Approximate values from a learned model for possibly hypothetical materials (not simulated directly)

ML-r²SCAN on a learned potential's paths run on C6O in P-31c, O migration by the interstitial mechanism, path: the easiest finished: migration barrier = 0.92 eV
ML-HSE06+SOC run on junction between GaSb and In0.875Ga0.125As0.875Sb0.125, coherently strained to (001)-oriented GaSb (remark: this method failed a lab check) finished: hole barrier from the first layer into the second = 0.43 eV
ML-DFT (r2SCAN) run on (111)-oriented tetragonal Cr3FeHf4 surface in P4/mmm, no. 123 finished: work function = 3.79 eV
ML-DFT (PBEsol) run on (112)-oriented tetragonal BaZn2Bi2Sb2H surface in I4_1/a, no. 88 finished: work function = 3.93 eV
ML-HSE06+SOC run on junction between Ga0.5625In0.4375Sb and InP, coherently strained to (001)-oriented Al0.5625Ga0.4375Sb (remark: this method failed a lab check) finished: hole barrier from the first layer into the second = 0.89 eV
ML-r²SCAN+rVV10 with HSE06 band edges run on Pd(111) on BaO-ended BaZrO3(001) (cubic perovskite structure) finished: electron barrier = 2.49 eV
ML-DFT (r2SCAN) run on trigonal Sc4Sn5Pd18Au9 in P-3m1, no. 164, one gold and one tin atom with their lattice sites swapped, charge: 0 finished: energy to exchange two nearby atoms = 0.19 eV
ML-DFT (r2SCAN) run on largely disordered LaPt on amorphous Al2O3 (remark: a learned potential made the glass; this method failed a lab check) finished: effective work function = 3.32 eV
ML-r²SCAN+rVV10 run on melt-quenched amorphous Sr0.43Al0.34B0.17Si0.06O1.315 (remark: a learned potential made the glass) finished: formation energy = -3.15 eV/atom
ML-r²SCAN+rVV10 with HSE06 band edges run on F-43m BeTe(110) on R-3m NaHF2(01-12), fit 2 finished: valence offset (film less substrate) = 6.13 eV
ML-DFT (r2SCAN) run on orthorhombic La2MoO in P2_12_12, no. 18 finished: phonon-limited resistivity at 300 K = 100 μΩ cm
ML-r²SCAN+rVV10 run on melt-quenched amorphous Hf0.57Mg0.31Si0.12OxNy (N/(N+O) = 0.22) (remark: a learned potential made the glass) finished: formation energy = -2.97 eV/atom
ML-DFT (r2SCAN) run on tetragonal Fe2IrBe in P4_2/mmc, no. 131 finished: energy of formation = -0.20 eV/atom
an ML model of a learned potential run on melt-quenched amorphous Si0.73Ta0.2Ti0.07OxNy (N/(N+O) = 0.1) finished: density = 3.34 g/cm³
ML-DFT (r2SCAN) run on N dissolved in Al at 800 K finished: free energy of segregation to grain boundaries = -0.32 eV
ML-RPBE run on (10-1)-oriented monoclinic Cs8Ge3Te3Os2O20 surface in C2/c, no. 15 finished: adsorption energy of OH by RPBE = 0.56 eV